Estimated by a model fitted to DFT

HfZrO4 [Pc], La on Hf's site next to Sc on Hf's site, an ordered alloy / estimated HSE06 / association energy ((La_Hf–Sc_Hf)⁺¹ from La_Hf⁺¹ + Sc_Hf⁰, energy released on pairing): 1.07 eV